Estimated by a model fitted to DFT

compound  functional  remark  work of separation [J m⁻²]
Nb(110)/Li2SiO3(100) (lithium metasilicate type)  estimated r2SCAN+rVV10  this method failed a lab check: a work of adhesion's change between two substrates  0.74
anti-ThCr2Si2-type Gd2BiO2(101) on cubic CoAl(110)  estimated r2SCAN+rVV10  -  1.52
tetragonal NbP(103) on monoclinic Sc2Si2O7(110)  estimated r2SCAN+rVV10  this method failed a lab check: work of separation  0.66
Cmcm CaAg(111) on Fm-3m LiH(100)  estimated r2SCAN+rVV10  this method failed a lab check: work of separation  0.43
Cr(110)/GaPO4(01−12) (berlinite type)  estimated r2SCAN+rVV10  this method failed a lab check: a work of adhesion's change between two substrates  1.8
pyroxene-type BiGaO3(001) on orthorhombic AlGaN2(100) [wurtzite (11-20)]  estimated r2SCAN+rVV10  -  2.71
hexagonal Al5C3N(0001) on rhombohedral YOF(0001)  estimated r2SCAN+rVV10  -  0.51
Fd-3m ScNi2(111) on Fm-3m CdF2(111)  estimated r2SCAN+rVV10  this method failed a lab check: work of separation  2.97
orthorhombic AgCu2PS4(010) on tetragonal BiOBr(001)  estimated r2SCAN+rVV10  -  0.26
cubic ZnS(110) on monoclinic YTaO4(001)  estimated r2SCAN+rVV10  -  0.67
P63/mmc WB2(0001) on 4H SiC(10-10)  estimated r2SCAN+rVV10  this method failed a lab check: work of separation  4.43
tetragonal Ta4N5(100) on hexagonal Ru(0001)  estimated r2SCAN+rVV10  -  3.35
tetragonal SrWO4(101) on rhombohedral CsICl2(01-12)  estimated r2SCAN+rVV10  -  0.3
P63/mmc PtSn(10-11) on Pnma Ir3Si4(100)  estimated r2SCAN+rVV10  -  3.03
monoclinic Y2MoO6(100) on defect chalcopyrite ZnAl2Se4(100)  estimated r2SCAN+rVV10  -  1.3
cubic LuPd(111) on 3C-Ag(100)  estimated r2SCAN+rVV10  -  2.34
cubic LuS(100) on rhombohedral Bi3Se4(0001)  estimated r2SCAN+rVV10  -  1.13
P6/mmm AlB2(10-12) on C2/m Ga4GeO8(001)  estimated r2SCAN+rVV10  this method failed a lab check: work of separation  2.93
cubic SrHg(110) on hexagonal VB2(10-11)  estimated r2SCAN+rVV10  -  2.05
C2221 Y3TaO7(100) on P21/m ZrSe3(001)  estimated r2SCAN+rVV10  -  0.38
cubic NiAl(110) on monoclinic SrBi2O4(100)  estimated r2SCAN+rVV10  this method failed a lab check: work of separation  0.46
NiAl(110)/Ti-terminated Ti2AlC(0001) (211 MAX type)  estimated r2SCAN+rVV10  this method has passed no lab check, and failed one on pairs that react  4.23
fcc Cu(110) on rutile-type RuO2(101)  estimated r2SCAN+rVV10  -  1.92
3C-Ag(111) on tetragonal LiOH(001)  estimated r2SCAN+rVV10  this method failed a lab check: work of separation  0.37
P-6m2 TaN(10-10) on P-3m1 BaMg2Sb2(0001)  estimated r2SCAN+rVV10  this method failed a lab check: work of separation  0.79
Be(0001)/LiNbO3(11−20) (lithium niobate type)  estimated r2SCAN+rVV10  this method failed a lab check: a work of adhesion's change between two substrates  1.36
cubic LaPd3(111) on hexagonal NbN(10-11)  estimated r2SCAN+rVV10  -  2.84
cubic CoSi2(110) on hexagonal Ru7B3(11-20)  estimated r2SCAN+rVV10  -  4.62
Li(110) on Zr-ended SrZrO3(101) (orthorhombic perovskite structure)  estimated r2SCAN+rVV10  this method failed a lab check: a work of adhesion's change between two substrates  1.13
hexagonal Ti2AlC(0001) on bcc Cs(111)  estimated r2SCAN+rVV10  -  0.75
Ir(001)/SnO(001) (litharge type)  estimated r2SCAN+rVV10  this method failed a lab check: a work of adhesion's change between two substrates  2.39
ferroelectric orthorhombic HfO2(100) on orthorhombic inverse perovskite Sr3SiO(010)  estimated r2SCAN+rVV10  -  1.75